Surrogate-model predictions

Compound; Space group; Case; Theory; Migration barrier [eV]
MgO; -; interstitial Ag (Ag_i) diffusion, charge state 0; ML-predicted DFT-r2SCAN; 0.32
zircon-type HfSiO4; #141; interstitial S (S_i) diffusion, charge state 0; surrogate DFT-HSE06; 0.53
bixbyite Y2O3; #206; interstitial Te (Te_i) diffusion, charge state +2; ML-predicted DFT-HSE06; 1.49
fluorite-type CaF2; #225; interstitial Ni (Ni_i) diffusion, charge state +1; ML-DFT-r2SCAN; 1.65